Estimated by a model fitted to DFT

{"formula": "Fm-3m HfN(100) on P63/mmc VP(10-10)", "xc": "surrogate r²SCAN+rVV10", "separation work [J/m2]": 2.33}
{"formula": "Cu(001)/spinel-type ZnAl2O4(001)", "xc": "surrogate r²SCAN+rVV10", "remark": "this method failed a lab check: a work of adhesion's change between two substrates", "ideal work of separation (W_sep) [J/m2]": 0.99}